Machine-learning estimates, not calculations

Task: estimate the estimated HSE06 result for the P_In-V_O complex in crystalline InGaZnO4, with Ga and Zn ordered in rows.
Answer: neutral binding energy 0.47 eV

Q: What does surrogate HSE06 give for a complex of a K atom occupying a Si site and a Sc atom occupying a C site in 4H-SiC?
A: The binding energy at E_F = the conduction band's bottom is 0.08 eV.

Task: estimate the estimated HSE06 result for Ti occupying one Al site as a nearest neighbour of the Na interstitial in w-AlN.
Answer: fixed-charge binding energy for Ti_Al(+1) + Na_i(+1) → Ti_Al–Na_i(+2) -0.44 eV

Q: What does ML-estimated HSE06 give for a vacancy of O next to interstitial Na in hexagonal La2O3?
A: The binding energy at E_F = the conduction band's bottom is 0.63 eV.

Task: estimate the ML-predicted HSE06 result for a single N atom replacing O with the Y_Sn substitutional defect as its nearest neighbour in rutile SnO2 in P42/mnm.
Answer: association energy for N_O(0) + Y_Sn(-1) → N_O–Y_Sn(-1) -0.16 eV

Q: What does ML-HSE06 give for Sc on B's site next to interstitial Cu in cubic BN?
A: The charge-conserving binding energy for Sc_B(0) + Cu_i(0) → Sc_B–Cu_i(0) is 0.87 eV.

Task: estimate the ML-HSE06 result for the 1NN complex of P at a site normally held by Ge with a single Sb atom replacing Ge in rutile GeO2.
Answer: energy gain upon P_Ge(-1) + Sb_Ge(+1) → P_Ge–Sb_Ge(0) 0.8 eV

Q: What does ML-estimated HSE06 give for an arsenic atom occupying a beryllium site next to interstitial nitrogen in wurtzite BeO?
A: The binding energy for all-neutral constituents is 4.49 eV.

Task: estimate the surrogate HSE06 result for As on Mg's site next to B on Mg's site in rock-salt MgO.
Answer: binding energy for As_Mg(-1) + B_Mg(+1) → As_Mg–B_Mg(0) 2.16 eV

Q: What does surrogate HSE06 give for the first-neighbour pair formed by a single O interstitial and a single Ga atom replacing Sb in zinc-blende GaSb?
A: The binding energy (positive if they attract) (between neutral defects) is 0.77 eV.

Q: What does estimated HSE06 give for Mg on W's site next to Re on W's site in bulk 2H-WSe2?
A: The energy released by the reaction Mg_W(-1) + Re_W(+1) → Mg_W–Re_W(0) is 0.65 eV.

Task: estimate the ML-estimated HSE06 result for a Cl atom occupying a Si site paired with a Li_i interstitial in diamond cubic Si in Fd-3m.
Answer: reaction energy gain for Cl_Si(+1) + Li_i(+1) → Cl_Si–Li_i(+2) 0.31 eV

Task: estimate the estimated HSE06 result for Si on Ge's site next to interstitial Be in diamond-cubic Ge in Fd-3m.
Answer: binding energy (positive if they attract) (Si_Ge(0) + Be_i(0) → Si_Ge–Be_i(0)) 0.26 eV

Q: What does surrogate HSE06 give for La on the Hf sublattice immediately neighbouring the Zn_Hf substitutional defect in HfZrO4 in Pc (an ordered alloy)?
A: The fixed-charge binding energy (q = +1) is 1.12 eV.

Q: What does surrogate HSE06 give for Br occupying one Te site in the first coordination shell of one Cl atom in place of a host Te atom in sphalerite-type CdTe?
A: The energy lowering upon pairing, Br_Te(+1) + Cl_Te(+1) → Br_Te–Cl_Te(+2) is -0.1 eV.

Q: What does estimated HSE06 give for a complex of substitutional gallium on the indium sublattice and gallium on the indium site in zinc-blende InP?
A: The binding energy when E_F lies at the valence band's top is -0.06 eV.